IrScCeLaS6(4 0 -1) surface in Cm, from the bulk band edges
functional: ML-HSE06
IP: 5.58 eV

Ge(111)/GeSb2S4(0001) [R-3m] junction
functional: ML-r2SCAN+rVV10 with HSE06 band edges
valence band discontinuity ΔEv (positive if higher in Ge): 0.59 eV

glassy As33Se52Sb15
functional: ML-r2SCAN+D3
remark: a learned potential made the glass
estimated E_gap (excl. tail states): 1.54 eV

LiPdLa in P-62m, neutral vacancy on the La sublattice (VLa), in the lanthanum-rich limit
functional: ML-r2SCAN
energy of formation: 2.46 eV

niobium in Im-3m, dilute limit of Ti doping
functional: ML-r2SCAN
heat of solution with respect to the pure elemental solute: 0.20 eV

YScO3(100)/HfO2(112) [I41/amd] junction
functional: ML-r2SCAN+rVV10 with HSE06 band edges
valence band discontinuity ΔEv (positive if higher in YScO3): 0.07 eV

Zn3AgMg2(10-17) surface in R-3m
functional: ML-r2SCAN
work function: 4.05 eV

Sr9Ti3F37 in P1
functional: ML-r2SCAN
ΔEf: -3.48 eV atom⁻¹